Estimates, from a fitted model

# ML-estimated heat conductivity [W/(cm K)]; ML-estimated bulk modulus [GPa]; ML-estimated Debye temperature [K]
cobalt iron sulfide (Co₈.₇₂Fe₀.₂₈S₈): 0.08 113 420
Sr-Pt compound SrPt: 0.38 65 200
Hg₉As₅I₆: 0.0049 25.1 110
NaCaBr3: 0.009 19.8 190
rubidium silver iodide (RbAg₂I₃): 0.0016 11.3 95
vanadium cobalt sulfide (V₂CoS₂): 0.068 116 410
Ca₃Lu₁.₉La₀.₁Cd₅O₁₁ (F-43m): 0.020 129 370
aluminum tungsten oxide (Al₂WO₆) (P4₂/mnm): 0.12 232 740
La₂NiBr₆Cl₂: 0.0071 27.6 170
BAgSO: 0.014 34.1 220
ordered Mg₂Sn₀.₇₅Si₀.₂₅: 0.038 44.9 390
Cd0.98Be0.02Te: 0.033 42.2 160
Nb₂AlAsP₂O₁₃: 0.023 54 450
Cu₀.₄₅Cs₀.₀₀₅Ag₀.₄₉₅AsTe₂: 0.017 47.2 190
holmium nickel oxide (Ho₁.₉Ni₀.₁O₃): 0.054 157 410
CrP12Ru4 (Im-3): 0.075 174 550
Rb₃La₃Zr₆TeO₂₀: 0.014 109 430
Tb-Cu-Al compound TbCu₆Al₆: 0.40 116 440
Al₆CrAs₃P₅: 0.035 74 370
MnAsSe₃: 0.034 32.6 190
CuMgSiO4: 0.042 127 610
titanium palladium antimonide (TiPdSb): 0.031 113 250
Mg2Li12P7: 0.035 43.9 540
Lu1.8Ho0.2C3N6 (R32): 0.050 81 340